These notes report only estimates from a machine-learned model of what the named methods would give, not calculations or measurements. Some random noise has been added.

Next is a N–Sn defect pair (N_Ge–Sn_Si) in zincblende Si0.5Ge0.5 (atomically ordered alloy), where surrogate HSE06 hybrid DFT puts the Eb for neutral defects (energy released on pairing) at about 0.76 eV.
Entry for a single Na interstitial at the interface between a-Zr0.7La0.3O1.85 and Si(001) (remark: an idealized interface; a learned potential made the glass): surrogate r2SCAN meta-GGA interface segregation energy (lowest-energy interface site minus semiconductor bulk site) = -2.7 eV.
Checked the surrogate HSE06 hybrid DFT interstitial detachment energy (cost of moving the added interstitial far from the cluster, all species neutral) for the Sn4V cluster in diamond-cubic Ge with interstitial O attached and got 0.96 eV.
The value we adopt for the surrogate r2SCAN meta-GGA bulk-to-interface transfer energy (dopant energy at the best interface site minus that in the semiconductor) of Zr at an interstitial site where ZrVSi meets SiGe(110) (remark: an idealized interface) is -4.1 eV.
Applied to the tantalum–yttrium complex (Ta$_{\mathrm{i}}$–Y$_{\mathrm{La}}$) in rhombohedral perovskite LAO, surrogate HSE06 hybrid DFT gives the complex binding energy (neutral defects, positive = bound) as 2.5 eV.
Note that the surrogate r2SCAN meta-GGA best-site segregation energy (interface minus semiconductor interior) for one F atom in an interstitial position sitting between the ErBi film and the Si(111) surface (remark: an idealized interface) is -3.3 eV.
The surrogate r2SCAN meta-GGA functional places the dopant segregation energy for substitutional S on the Si site where MgPd meets Si(111) (remark: an idealized interface) at about -1.6 eV.
Applied to Ni(001) on TiO2(110) (rutile structure) with Ti impurities at 1.3e15 cm⁻² between them (remark: this method failed a lab check: a work of adhesion's change between two substrates), surrogate r²SCAN+rVV10 gives the work of separation (relaxed separated slabs minus the joined interface, per unit area, with the impurity on its preferred side) as 3.80 J/m^2.
The value we adopt for the surrogate HSE06 hybrid DFT interstitial-to-cluster binding energy of the defect in diamond cubic elemental silicon (Fd-3m, No. 227) made by adding an interstitial Zr atom to a single Al3V defect (remark: all defects neutral) is about 1.9 eV.
Note that the surrogate r2SCAN meta-GGA segregation energy (negative when the best interface site is more stable than a site inside the semiconductor) for one Zn atom in an interstitial position at the Ge(110) face beneath a layer of V3Si (remark: an idealized interface) is -2.2 eV.
Result for the interface between Zn(0001) and Ga2O3(100) (β-gallia structure) containing 8.5 F atoms per square nanometre (remark: this method failed a lab check: a work of adhesion's change between two substrates), surrogate r²SCAN+rVV10 level, work of separation (relaxed separated slabs minus the joined interface, per unit area, with the impurity on its preferred side): 0.6 J/m^2.
With surrogate r2SCAN meta-GGA, the bulk-to-interface segregation energy for the Hf3Ge2/Ge(110) interface with Si substituting for Ge (remark: an idealized interface) is about -0.34 eV.
Estimated binding energy (positive if they attract) (between neutral defects) for the C_S–Al_W center in 2H-tungsten disulfide (surrogate HSE06 hybrid DFT): 1.4 eV.
Next is TiAl(101) on ZrO2-terminated BaZrO3(001) (cubic perovskite structure) with 4.0 atoms of P per square nanometre where the two meet (remark: this method failed a lab check: a work of adhesion's change between two substrates), where surrogate r²SCAN+rVV10 puts the impurity-modified work of separation at 1.38 J/m^2.
For an interface between CaSi (CrB type) and SiGe(001) containing interstitial C (remark: an idealized interface), the segregation energy (energy change on moving the dopant from inside the semiconductor to its most stable interface site) at the surrogate r2SCAN meta-GGA level of theory is about -1.71 eV.
